Q: What does ML-DFT-r2SCAN give for NiLa3Te5 (Pm)?
A: The FM stabilisation energy against the most favourable competing order is -3 meV per magnetic atom.

Task: estimate the ML-DFT-r2SCAN result for Ca4RbB3N6 (Im-3m).
Answer: max. phonon frequency 1821 cm-1

Task: estimate the ML-r2SCAN+rVV10 result for Al2NaRbTeSe3 (P4/nbm).
Answer: 66 component of the elastic stiffness tensor in Voigt notation 11.4 GPa

Q: What does ML-r2SCAN+rVV10 give for MoNaH2Br2Cl6 (P-1)?
A: The magnetization M is 0.015 Bohr magnetons per atom.

Q: What does ML-DFT-r2SCAN give for W2InBiBa3O12 (R3m)?
A: The energy separation to the next conduction band is 0.09 eV.

Task: estimate the ML-DFT-HSE06 result for GaMgO3 (R3).
Answer: volume per atom 9.88 Å^3/atom

Q: What does ML-DFT-r2SCAN give for RhCr2 (P-3m1)?
A: The degree of spin polarisation at the Fermi energy is 4 %.

Q: What does ML-DFT-r2SCAN give for Au4NiMg3 (P4/mmm)?
A: The universal anisotropy index A^U is 3.0.